ML-r2SCAN shifted to the HSE06 gap predicts that BaYb2MgO5 (I4/mcm) has a direct absorption at 589 nm of 0.0 per μm. ML-r2SCAN shifted to the HSE06 gap predicts that CaHfAs2O8 (I-4m2) has a direct absorption at 589 nm of 0.0 per μm. ML-r2SCAN shifted to the HSE06 gap predicts that Na4As2BiP (Amm2) has a direct absorption at 589 nm of 23.7 per μm. ML-r2SCAN+rVV10 shifted to the HSE06 gap predicts that K2HfCu3Ag9I14Br4 (P1) has a direct absorption at 589 nm of 0.0 per μm. ML-r2SCAN+U shifted to the HSE06 gap predicts that Li3MnAl3Hg3F20 (P42nm) has a direct absorption at 589 nm of 0.0 per μm. ML-r2SCAN+rVV10 shifted to the HSE06 gap predicts that C11H10BrW3N2O3S (P-1) has a direct absorption at 589 nm of 0.2 per μm. ML-r2SCAN+U shifted to the HSE06 gap predicts that Rb3Cd2NiF9 (P-3m1) has a direct absorption at 589 nm of 0.0 per μm. ML-r2SCAN shifted to the HSE06 gap+SOC predicts that Rb2LiAlBi2 (Ibam) has a direct absorption at 589 nm of 21.4 per μm. ML-r2SCAN+rVV10 shifted to the HSE06 gap gives RaHfBr6 (C2/m) a direct absorption at 589 nm of 0.0 per μm. ML-r2SCAN+rVV10 shifted to the HSE06 gap predicts that SbCl3 (antimony trichloride) (P63/m) has a direct absorption at 589 nm of 0.0 per μm. ML-r2SCAN+U shifted to the HSE06 gap gives Cs3Ba2UO6 (C2/m) a direct absorption at 589 nm of 0.0 per μm. ML-r2SCAN shifted to the HSE06 gap predicts that GaPO4 (gallium phosphate) (I41/amd) has a direct absorption at 589 nm of 0.0 per μm. ML-r2SCAN+U shifted to the HSE06 gap predicts that Ba2BiMnO6 (Cmc21) has a direct absorption at 589 nm of 0.0 per μm. ML-r2SCAN+U+rVV10 shifted to the HSE06 gap predicts that Th5Zn2Co3Cl30 (R-3) has a direct absorption at 589 nm of 0.0 per μm. ML-r2SCAN shifted to the HSE06 gap predicts that CsSiF (R-3m) has a direct absorption at 589 nm of 8.7 per μm. ML-r2SCAN shifted to the HSE06 gap gives ordered Na0.5Li0.5SrAlN2 (P21/c) a direct absorption at 589 nm of 0.0 per μm.